# ML estimates for real and hypothetical materials

MnCu2SiTe4 (space group I-42m, no. 121) was studied in ML-r2SCAN+rVV10, where its mean lattice thermal conductivity with one isotope of each element at 300 K by the Boltzmann equation in r2SCAN equals 6.1 W/(m K).
ordered Cs0.5Rb0.5Pb (space group I41/acd, no. 142) (temperature: 300) was studied in ML-r2SCAN+rVV10, where its mean lattice thermal conductivity with one isotope of each element at 300 K by the Boltzmann equation in r2SCAN equals 0.253 W/(m K).
Within ML-r2SCAN meta-GGA, silver ditungstate (space group P-1, no. 2) is found to have a mean lattice thermal conductivity with one isotope of each element at 300 K by the Boltzmann equation in r2SCAN of 1.19 W/(m K).
barium selenide (space group Fm-3m, no. 225) (at 300 K) was studied in ML-r2SCAN+rVV10, where its isotopically pure lattice thermal conductivity equals 10.2 W/(m K).
Within ML-r2SCAN meta-GGA, barium gallate (space group P63, no. 173) is found to have a mean lattice thermal conductivity with one isotope of each element at 300 K by the Boltzmann equation in r2SCAN of 1.05 W/(m K).
Within ML-r2SCAN meta-GGA, CsKSc2O4 (space group P3) is found to have a mean lattice thermal conductivity with one isotope of each element at 300 K by the Boltzmann equation in r2SCAN of 2.08 W/(m K).
Within ML-r2SCAN+U, PtMgCl6 (space group P-31c, no. 163) (at 300 K) is found to have an isotopically pure lattice thermal conductivity of 2.76 W/(m K).
Within ML-r2SCAN+rVV10, TlNp2Na2Rb2CsS8 (space group Pmmn, no. 59) (at 300 K) is found to have an isotopically pure lattice thermal conductivity of 0.90 W/(m K).
Within ML-r2SCAN meta-GGA, BiGaScAcO6 (space group P-1, no. 2) (at 300 K) is found to have an isotopically pure lattice thermal conductivity of 2.26 W/(m K).
Within ML-r2SCAN meta-GGA, Bi2GdO4I (space group R3, no. 146) (at 300 K) is found to have an isotopically pure lattice thermal conductivity of 2.99 W/(m K).
strontium molybdate (space group I41/a, no. 88) was studied in ML-r2SCAN meta-GGA, where its mean lattice thermal conductivity with one isotope of each element at 300 K by the Boltzmann equation in r2SCAN equals 3.6 W/(m K).
Cd3Zn3Se2S4 (space group R-3, no. 148) (temperature: 300) was studied in ML-r2SCAN+rVV10, where its mean lattice thermal conductivity with one isotope of each element at 300 K by the Boltzmann equation in r2SCAN equals 4.3 W/(m K).
Within ML-r2SCAN meta-GGA, HfAg2SiO5 (space group Pm, no. 6) (temperature: 300) is found to have a mean lattice thermal conductivity with one isotope of each element at 300 K by the Boltzmann equation in r2SCAN of 1.51 W/(m K).
Within ML-r2SCAN meta-GGA, C15H14N4O4 (space group I-4, no. 82) (at 300 K) is found to have an isotopically pure lattice thermal conductivity of 1.48 W/(m K).
Sc2MoO6 (space group P-31m) (at 300 K) was studied in ML-r2SCAN meta-GGA, where its isotopically pure lattice thermal conductivity equals 6.3 W/(m K).
Within ML-r2SCAN meta-GGA, Be2ZnN2 (space group R3m, no. 160) (at 300 K) is found to have an isotopically pure lattice thermal conductivity of 18.1 W/(m K).